Estimates only: a machine-learned model predicted what each named method would give, and no value below is a calculation or measurement. Some random noise has been added.

In this work, the binding energy Eb (> 0 is attractive) for neutral defects for an interstitial hydrogen atom adjacent to the selenium vacancy in 2H-tungsten(IV) selenide at the ML-predicted DFT-HSE06 level is about 2.0 eV.
We report the ML-predicted DFT-HSE06 binding energy (positive if they attract) (between neutral defects) for a Se–Bi defect pair (SeO–BiSn) in rutile SnO2 as -0.32 eV.
[ML-predicted DFT-HSE06] The complex binding energy for neutral pair from neutral constituents (isolated defects minus complex) for a nearest-neighbor Li(Ca)–O(F) pair in cubic calcium fluoride is about 0.56 eV.
Property: binding energy (positive if they attract) (between neutral defects); system: the vacancy-lanthanum pair (V$_{\mathrm{O}}$–La$_{\mathrm{Sr}}$) in antiferrodistortive STO; ML-predicted DFT-HSE06 value: -0.09 eV.
Based on ML-predicted DFT-HSE06, the binding energy (positive if they attract) (between neutral defects) for C on the B site neighboring Sb on the N site in h-BN (P6_3/mmc) is estimated at about 0.96 eV.
The binding energy (positive if they attract) (between neutral defects) for the H_Te–Hf_i complex in zinc blende CdTe (No. 216), according to ML-predicted DFT-HSE06, is 1.8 eV.
For a complex of a substitutional molybdenum dopant and a substitutional platinum dopant in diamond (carbon), we find the ML-predicted DFT-HSE06 Eb (neutral pair from neutral constituents, energy released on pairing) to be 0.83 eV.
ML-predicted DFT-HSE06 | the Va_N–Ag_B center in c-BN | binding energy of the complex (neutral pair from neutral constituents, positive = bound) | about 8.3 eV
For a defect pair of a La dopant on a Si site and an Ag dopant on a Zr site (La_Si–Ag_Zr) in zircon (ZrSiO4), we find the ML-predicted DFT-HSE06 binding energy for neutral pair from neutral constituents (energy released on pairing) to be 1.4 eV.
